Rough figures, taken from calculations and perturbed at random.

[approximate r²SCAN] The complex binding energy for (Hf(Ge)–Si(Ge))^{×} formed from Hf(Ge)^{×} + Si(Ge)^{×} (> 0 is attractive) for the hafnium-silicon pair (HfGe–SiGe) in alpha-quartz germanium(IV) oxide (P3121) is about 0.33 eV.
With the approximate r²SCAN functional, the complex binding energy for (Sc(Hf)–Ti(Hf))′′′ formed from Sc(Hf)′ + Ti(Hf)′′ (> 0 is attractive) for Sc on Hf's site next to Ti on Hf's site in monoclinic HfO2 (P21/c) works out to -0.3 eV.
Based on approximate r²SCAN, the impurity energy at the interface relative to the Si interior for an interfacial Tl_Ge or Tl_Si defect in the Ge/Si(001) heterostructure (1.69×10¹⁴ per cm²) is estimated at about -0.44 eV.
If approximate r²SCAN is used for Sc on Ga's site next to interstitial Be in wurtzite GaN (P63mc) (remark: at or just beyond a band edge in HSE06), the resulting (2+/+) double donor level above the valence band is about 2.9 eV.
Within the approximate r²SCAN approximation, the energy barrier for three-dimensional migration for migration of the titanium interstitial in rhombohedral lanthanum aluminium oxide (R-3c, charge state +4) (remark: In r2SCAN a form with the displaced host atom further from the guest, or the host further rearranged, lies up to 0.3 eV below the lowest compact form) takes the value about 2.60 eV.
With exchange and correlation described by approximate HSE, the (+/0) donor level above the valence band for the phosphorus-silicon pair (P(Si)–Si(i)) in diamond cubic elemental silicon (remark: P_Si–Si_i(+1) has rearranged away from the named sites; P_Si–Si_i(0) has rearranged away from the named sites) is 0.09 eV.
